Estimates, from a fitted model

ML-estimated band gap energy [eV]
Tl$_{5}$Hg$_{1.84}$Cd$_{0.16}$I$_{4}$Br$_{5}$ is 2.53
NaAgBi2I7Br is 1.76
ScTlTe3O8 is 3.66
SnHfBaO$_{5}$ is 4.22
Tm2GaAs3 is 0.72
Sb$_{0.08}$Bi$_{1.92}$Te$_{2}$Se is 0.26
Co$_{0.85}$Cu$_{0.15}$As$_{2}$O$_{4}$ is 2.44
ReVS4 is 0.77
ZnEr$_{2}$S$_{4}$ is 2.84
Sr0.88La0.12TiO3 is 3.28
SnHgAg$_{2}$S$_{4}$ is 1.38
Lu$_{1.92}$Y$_{0.08}$BeO$_{4}$ is 5.71
MgLi$_{2}$Si$_{3}$S$_{8}$ is 3.95
CoScO$_{3}$ (P4mm) is 1.63
Cd$_{4}$SiTe$_{6}$ is 1.54
In1.51Ga0.49HgS4 (I-4) is 2.25
AgCoC$_{4}$N$_{4}$ is 3.99
Rb2Hg3Se4 (Fddd) is 1.94
O$_{9}$SeTi$_{3}$ is 2.97
Bi$_{5}$NaTe$_{6}$Se$_{2}$ is 0.28
In$_{1.8}$Ti$_{0.2}$O$_{3.104}$ is 3.69
Mg$_{2}$SiSe$_{4}$ is 3.02
ZnLaPS is 1.29
IrRb$_{2}$I$_{6}$ is 1.50
SiSbSe$_{3}$ (R-3) is 1.13
Ba$_{2}$As$_{1.2}$Bi$_{0.8}$Se$_{5}$ is 1.23
Cd$_{4}$As$_{2}$I$_{2.96}$Ga$_{0.04}$ is 1.93
AsPS$_{4}$ is 2.62
Er$_{0.4}$Fe$_{0.6}$I$_{3}$ is 2.20
Cs$_{0.98}$Rb$_{0.02}$NiI$_{3}$ (P6$_{3}$/mmc) is 1.49
Mg$_{2}$P$_{4}$GaSb is 1.79
Cs$_{2}$Si$_{0.8}$Sn$_{0.2}$Se$_{3}$ is 2.35